Estimates, from a fitted model

Columns: ML-estimated elastic constant C12 [GPa]; ML-estimated thermal conductivity [W m⁻¹ K⁻¹]; ML-estimated enthalpy of formation [eV/atom]; ML-estimated volume per atom [Å³ per atom]; ML-estimated Debye temperature [K]
MnCoFe | 128 39 -0.10 11.97 440
Al3Rh | 92 9 -0.67 15.03 480
Eu0.3Sc0.7 | 24.9 4.4 -0.05 31.1 210
InN0.99O0.01 | 111 75 -0.09 15.27 390
Ca5Br3F7 | 30.2 2.7 -3.70 17.39 340
Ce2Mn9CoPb2 | 38.7 2.3 -0.20 17.41 270
Li2InAsS5 | 17.3 1.8 -0.78 21.9 260
Al0.9Mg0.018Ce0.012Zn0.07 | 48.8 47 -0.08 17.31 430
NaZn8InTe6Se4 | 34.7 1.5 -0.69 27.0 210
Mn0.25Os0.75C0.91 | 201 23 0.10 10.38 400
Fm-3m K2PdBr6 | 13.3 0.77 -1.12 30.0 140
SrRh10 | 125 45 -0.04 15.43 390
Fe2(TeO3)3 (iron(III) tellurite) | 30.4 2.4 -1.34 14.34 280
Ga0.31Ge1.69O3 | 69 5.0 -1.86 13.56 410
SmFeS3 | 57 1.5 -1.48 19.40 310
Ca0.1Sr0.9Cl2 | 19.3 1.5 -2.86 28.0 240